Rough figures, taken from calculations and perturbed at random.

Note on the Zr–Cu complex (Zr(Hf)–Cu(i)) in baddeleyite-type hafnium(IV) oxide: binding energy for neutral pair from neutral constituents (positive = bound) with approximate HSE is about 0.16 eV.
The approximate r²SCAN (VASP, unrelaxed, k points: 4, spin orbit: False) result for the electron injection barrier shift of the Ge-site Sb impurity in an a-Ti0.33(Si,Ge)0.67 film contacting Si0.5Ge0.5 (site 1 of sample 2, coordination shell of 1 Ti and 4 Ge) is about -0.21 eV.
[approximate HSE06+SOC] The CBM of In0.5Ga0.5As0.875P0.125 relative to AlAs0.6875Sb0.3125 for AlAs0.6875Sb0.3125/In0.5Ga0.5As0.875P0.125 on InP(110) is -1.08 eV.
Evaluating the binding energy for neutral pair from neutral constituents (positive = bound) for Al on Ga's site next to S on O's site in beta-Ga2O3 (C2/m) with approximate HSE gives 0.0 eV.
The short answer is that the approximate r²SCAN 3D migration energy Em (upper bound) for diffusion of interstitial Na in tetragonal zirconium(IV) silicate (I41/amd, zircon-type, q = +1) is about 1.91 eV.
Evaluating the E_mig for 3D diffusion for Ta-vacancy-assisted migration of Ta-site Mo in cubic tantalum(IV) carbide (Fm-3m, rock-salt) (remark: The lowest form has the vacancy as far from the guest as the definition allows, so they may repel, and be kept together only by the definition) with approximate r²SCAN gives about 5.46 eV.
According to approximate r²SCAN, the E_mig for 3D diffusion for diffusion of interstitial P in zinc monoselenide (q = +1) equals 0.6 eV.
Going by approximate HSE, the dopant energy at the interface relative to that in bulk In0.25Ga0.75As for H as an interstitial at the interface of In0.25Ga0.75As on GaAs(001) (1.56×10¹⁴ per cm²) should be about 0.1 eV.
For the p-type barrier height of a ZrNi3 (10-10) (P63/mmc) contact to ZnGeN2 (100) (Pna21) (remark: this method failed a lab check: a barrier's change between two metals on one substrate), approximate r²SCAN+rVV10 with HSE06 band edges yields about 1.16 eV.
Approximate r²SCAN with hybrid band edges | the SiGe3/Ca0.8Hf0.2O1.2 interface (remark: a learned potential made the glass; this method failed its lab check) | VBM of SiGe3 relative to Ca0.8Hf0.2O1.2 | about 2.29 eV
Question: For the Ca–Sr complex (Ca(Hf)–Sr(Hf)) in monoclinic hafnium(IV) oxide, what is the metastable trap depth Ec − Et (3-/4-) in approximate HSE? Answer: 4.29 eV.
Estimated shift of the VBO and CBO (Al0.25Ga0.75N − GaN) for the Al0.25Ga0.75N/GaN(0001) heterojunction with an interfacial Cl interstitial (sheet concentration of 2.85×10¹⁴ atoms/cm²) (remark: a nearly equal site gives another shift) (approximate HSE): 1.1 eV.
